Neural-network predictions for materials that may not exist

According to ML-r²SCAN+rVV10 with HSE06 band edges, a S substitutional on P in Na₂AgAlP₂ in Cmce (defect formation energy minimized over growth conditions) (remark: further charges may be stable) has an E_form (E_F at midgap) of 1.26 eV.
At the ML-r²SCAN with HSE06 band edges level, interstitial Ge in Na₆Ge₂S₇ in C2/c (defect formation energy minimized over growth conditions) (remark: further charges may be stable) shows an E_form (E_F at midgap) of 1.97 eV.
According to ML-r²SCAN with HSE06 band edges, a Mg substitutional on S in Ag₂BeGeS₄ in I4̄ (defect formation energy minimized over growth conditions) (remark: further charges may be stable) has an E_form (E_F at midgap) of 3.25 eV.
According to an ML model of the study of a defect (r²SCAN, against HSE06's band edges, with one trapped carrier's self-interaction removed), interstitial S in SrAs₂O₄ in C2 (remark: further charges may be stable) has a defect formation energy E_f (E_F at midgap, most favorable chemical potentials) of 1.97 eV.
At the ML-r²SCAN with HSE06 band edges level, an In-site vacancy in InHg₂GaS₄ in I4̄2m (defect formation energy minimized over growth conditions) (remark: further charges may be stable) shows an E_form (E_F at midgap) of 1.28 eV.
At the ML model of the study of a defect (r²SCAN+rVV10, against HSE06's band edges) level, V on Si's site in SiS2 in P-3m1 (remark: further charges may be stable) shows a defect formation energy E_f (E_F at midgap, most favorable chemical potentials) of 0.50 eV.
According to ML-r²SCAN with HSE06 band edges, a Ga substitutional on Ta in lutetium tantalate in C2/c (defect formation energy minimized over growth conditions) (remark: further charges may be stable) has an E_form (E_F at midgap) of 0.29 eV.
At the ML-r²SCAN with HSE06 band edges level, a P substitutional on Te in Hg₂Be₉Te₉ in P3m1 (defect formation energy minimized over growth conditions) (remark: further charges may be stable) shows an E_form (E_F at midgap) of 0.02 eV.
According to ML-r²SCAN with HSE06 band edges, a C substitutional on As in CaIn₂SiAs₄ in I4̄2m (defect formation energy minimized over growth conditions) (remark: further charges may be stable) has an E_form (E_F at midgap) of 2.73 eV.
According to an ML model of the study of a defect (r²SCAN+rVV10, against HSE06's band edges, with one trapped carrier's self-interaction removed), a Cu substitutional on Li in Li₂AgTaTe₄ in P4̄2m (remark: further charges may be stable) has a defect formation energy E_f (E_F at midgap, most favorable chemical potentials) of 0.22 eV.
According to an ML model of the study of a defect (r²SCAN, against HSE06's band edges), B on Gd's site in RbGdMgTe3 in Cmcm (remark: further charges may be stable) has a defect formation energy E_f (E_F at midgap, most favorable chemical potentials) of 2.25 eV.
At the ML-r²SCAN with HSE06 band edges level, interstitial Ba in Ruddlesden–Popper Ba₃Zr₂O₇ (defect formation energy minimized over growth conditions) (remark: further charges may be stable) shows an E_form (E_F at midgap) of 1.60 eV.